## interface of Al<sub>0.5625</sub>Ga<sub>0.4375</sub>As<sub>0.4375</sub>Sb<sub>0.5625</sub> with InAlSb (In content 25%), coherently strained to (001)-oriented In<sub>0.375</sub>Ga<sub>0.625</sub>As
ML-HSE06 + spin-orbit coupling results
remark: this method failed a lab check
valence band offset (Al<sub>0.5625</sub>Ga<sub>0.4375</sub>As<sub>0.4375</sub>Sb<sub>0.5625</sub> relative to In<sub>0.25</sub>Al<sub>0.75</sub>Sb): -0.42 eV

## interface of AlGaP (Al content 75%) with InAlP (In content 50%), coherently strained to (110)-oriented Al<sub>0.375</sub>Ga<sub>0.625</sub>P
ML-HSE06 + spin-orbit coupling results
remark: this method failed a lab check
valence band offset (Al<sub>0.75</sub>Ga<sub>0.25</sub>P relative to In<sub>0.5</sub>Al<sub>0.5</sub>P): -0.39 eV